Estimates, from a fitted model

Parameter used for TlFe2Te2 — ML-estimated electrical resistivity: 247 μΩ-cm